Estimates from a network trained on simulations (not calculations):

ML-r2SCAN run on tetragonal Ag2Se2Sr (#139) finished: conduction-band effective mass = 0.171 m_e
ML-r2SCAN+rVV10 run on rhombohedral As(0001) on an orthorhombic YF3(010) substrate (remark: this method failed a lab check) finished: work of separation = 0.25 J m⁻²